# A fitted model's guesses for real and hypothetical materials (not calculations)

Crystal, Space group, Case, Theory, Remark, Donor level (+1/0) above E_v [eV]
barium hexafluorogermanate, R-3m, germanium-site manganese (Mn(Ge)), ML-DD-RSH-CAM, further charges may be stable, 2.4